{"formula": "Cr2Zn2Au7", "sg": "#12", "xc": "ML-r2SCAN", "Poisson's ratio": 0.38}